Surrogate-model predictions

| Compound | Space group | System | Theory | Result |
|---|---|---|---|---|
| wurtzite ZnO | - | phosphorus–vacancy complex (P_Zn–V_O) | ML-predicted HSE | binding energy (positive if they attract) (P_Zn(+1) + v_O(0) → P_Zn–v_O(+1)) 0.21 eV |
| zinc-blende InP | F-43m | As on In's site next to S on P's site | estimated HSE | binding energy (positive if they attract) (between neutral defects) 0.71 eV |
| monoclinic HfO2 | P21/c | potassium–nitrogen complex (K_Hf–N_O) | ML-predicted HSE | binding energy (positive if they attract) (K_Hf(-1) + N_O(+4) → K_Hf–N_O(+3)) 3.41 eV |
| diamond cubic Si | Fd-3m | carbon–lithium complex (C_i–Li_i) | surrogate HSE | binding energy (positive if they attract) (between neutral defects) 1.34 eV |